Surrogate-model predictions

| compound | theory | remark | work of separation [J/m²] |
|---|---|---|---|
| Pm-3n Nb<sub>3</sub>Au(100) covered by P4/nmm CuMnAs(100) | ML-estimated r2SCAN+rVV10 | - | 3.04 |
| P6<sub>3</sub>/mmc CaIn<sub>2</sub>P<sub>2</sub>(0001) covered by Pm-3n Mo<sub>3</sub>Ge(100) | ML-estimated r2SCAN+rVV10 | this method failed a lab check: work of separation | 2.73 |
| P2<sub>1</sub>2<sub>1</sub>2 As<sub>2</sub>SO<sub>6</sub>(001) covered by P2<sub>1</sub>/c MoO<sub>2</sub>(010) | ML-estimated r2SCAN+rVV10 | this method failed a lab check: work of separation | 0.53 |
| Fd-3m LaPt<sub>2</sub>(100) covered by Im-3m Li(100) | ML-estimated r2SCAN+rVV10 | - | 2.12 |
| Pt(001) bonded to PtSi(011) | ML-estimated r2SCAN+rVV10 | this method has passed no lab check, and failed one on pairs that react | 4.04 |
| Pm-3n Nb<sub>3</sub>Sn(111) covered by Fm-3m Pd(110) | ML-estimated r2SCAN+rVV10 | - | 5.01 |
| CoAl(110) bonded to polar orthorhombic hafnia-structured ZrO<sub>2</sub>(210) | ML-estimated r2SCAN+rVV10 | this method failed a lab check: a work of adhesion's change between two substrates | 1.32 |
| Pnma ZrGe(010) covered by Fm-3m Ag(111) | ML-estimated r2SCAN+rVV10 | - | 2.07 |
| La(111) bonded to MoC(10−10) | ML-estimated r2SCAN+rVV10 | this method has passed no lab check, and failed one on pairs that react | 3.68 |
| Ama2 Sr<sub>2</sub>SnS<sub>4</sub>(100) covered by Fm-3m ErAs(100) | ML-estimated r2SCAN+rVV10 | this method failed a lab check: work of separation | 0.53 |
| R3c BiAlO<sub>3</sub>(11-20) covered by Fm-3m ThN(110) | ML-estimated r2SCAN+rVV10 | this method failed a lab check: work of separation | 3.77 |
| P4/nmm BiOCl(001) covered by P6/mmm TaB<sub>2</sub>(0001) | ML-estimated r2SCAN+rVV10 | this method failed a lab check: work of separation | 1.16 |
| F-43m YPtSb(110) on C2/c Nb2O5(001) | ML-estimated r2SCAN+rVV10 | - | 1.5 |
| P4/mmm TaRu(110) covered by P-3m1 PdTe<sub>2</sub>(0001) | ML-estimated r2SCAN+rVV10 | - | 2.48 |
| P21/c SrBiO3(010) on Pm-3m KMgF3(100) | ML-estimated r2SCAN+rVV10 | - | 0.77 |
| R-3m PdCoO2(01-15) on Fm-3m LiH(100) | ML-estimated r2SCAN+rVV10 | this method failed a lab check: work of separation | 1.96 |